Estimates, from a fitted model

# ML-estimated volume per atom [Å³/atom]; ML-estimated Debye temperature [K]
TaGeCo2 is 12.95 330
Sr$_3$MnO$_6$ is 13.98 387
K3In3Ga2CuTe10 is 33.8 159
Li$_3$LaYb$_2$O$_6$ is 12.19 420
Ga$_5$LaNi is 18.40 335
YSbPO is 20.0 279
RbCoS$_2$ is 24.4 244
Er$_{0.96}$Ho$_{0.04}$CuAs$_2$ is 18.26 244
cubic ZnSn$_3$ (space group Im$\bar{3}$m, no. 229) is 24.7 193
hexagonal ZnH$_6$Cl$_2$O$_{11}$ (space group P6$_3$/m, no. 176) is 9.98 341
H$_{12}$PtO$_6$Na$_3$I$_2$ is 13.62 222
CdRb$_2$SnF$_6$ is 18.73 223
tetragonal Zr$_3$Zn$_4$Si$_6$ (space group P4$_2$/mbc, no. 135) is 16.08 490
AuC$_2$Cd$_2$H$_6$O$_2$P is 12.42 216
K2V4CoO12 is 14.88 351
Cs$_2$KH$_{15}$C$_{18}$Br$_7$ is 15.66 172
Cs$_4$Bi$_2$CdCl$_{12}$ is 32.7 158
Ni$_{21}$Rh$_8$In$_7$N$_{12}$ is 11.61 338
LaGe$_4$ is 21.3 282
NaCr$_3$GeO$_7$ is 10.70 567
K2SmMoNbO8 (space group Ibca) is 16.13 336
Li10Al2SO11 is 9.49 684
LuZnAsO is 16.74 282
CsCl$_{0.85}$Br$_{0.15}$ is 36.5 164
Na$_3$Ag$_2$Ge$_3$ is 22.4 237
HoSb$_2$H$_2$CO$_6$ is 13.27 276
Ga0.0753Fe2.4347Al0.26O4 is 10.27 580
Y$_2$MgCoO$_6$ is 10.83 521
orthorhombic NaYbBaS$_3$ (space group Cmcm, no. 63) is 25.1 250
orthorhombic CsErHgSe$_3$ (space group Cmcm, no. 63) is 30.4 151
Eu$_6$Gd$_3$I$_{19}$ is 40.5 124
Ba$_3$VP$_3$BrSe$_9$ is 28.5 180